Surrogate-model predictions

At the estimated r2SCAN level, the +2 state of diffusing Si interstitials in ZnO (wurtzite) shows a migration barrier of 1.07 eV.
At the ML-r2SCAN level, mobile interstitial Ni [+2] in SiC (3C) shows a migration barrier of 2.77 eV.
At the estimated HSE06 level, Ta atom at an interstitial site, q = +3 in litharge-type SnO shows a migration barrier of 1.34 eV.
At the surrogate r2SCAN level, As interstitial, q = -1 in TiO2 (P42/mnm) (rutile) shows a migration barrier of 1.09 eV.